These calculated values have been blurred a little, so none is exact

| formula | symmetry | case | theory | remark | result |
|---|---|---|---|---|---|
| polar orthorhombic HfO<sub>2</sub> | #29 | defect pair of a Si substitutional on Hf and an O vacancy | approximate HSE | - | pairing energy for neutral pair from neutral constituents (positive means attraction) 1.02 eV |
| Al<sub>2</sub>O<sub>3</sub> | #167 | Hf diffusing interstitially, corundum, net charge +4 | approximate r²SCAN | 1 of the search's elastic bands or relaxations gave no result, which could hide a lower path | E<sub>m</sub> (3D) 4.39 eV |
| 4H-SiC | - | defect pair of a B substitutional on C and a vanadium substitutional on Si | approximate HSE | - | pairing energy for Fermi level in the middle of the gap (positive means attraction) 0.64 eV |